Properties predicted by machine learning for possibly hypothetical materials (not simulated directly).

Calculations on the In0.75Al0.25As/Hg0.5625Cd0.4375S heterojunction on a (001) InP substrate with ML-HSE06 + SOC (remark: this method failed a lab check) yield an electron barrier from the first layer into the second of -0.63 eV. With ML-r2SCAN, we obtain for SiSn2Ge3O12 (P63) a predicted band gap of 2.99 eV. With an ML model of a dielectric-dependent hybrid + SOC, we obtain for β-Al1.25Ga0.75O3/β-Ga2O3 on β-Ga2O3(001) (remark: this method failed a lab check) an electron barrier from the first layer into the second of -1.10 eV. Calculations on the NiTe2–ML PtSe2 interface with ML-r²SCAN+rVV10 yield a unrelaxed work of separation of 0.32 J/m². With ML-r2SCAN, we obtain for crystalline Hf3TaN4 in contact with a-ZrO2, with 7 O/nm² at the interface (remark: a learned potential made the glass; this method failed a lab check) an effective work function of 3.97 eV. With ML-r²SCAN+U, we obtain for triclinic HgAlMn6RbP2O20 (No. 2) a bulk modulus of 63 GPa. With ML-r2SCAN, we obtain for tetragonal Ba2ZnTi2O7 (barium zinc titanium oxide) (No. 113) a static dielectric constant of 11.3. With ML-r2SCAN, we obtain for a neutral O vacancy in Al2Co5SnO11 (C2/c) (O-rich) a formation energy of 4.10 eV.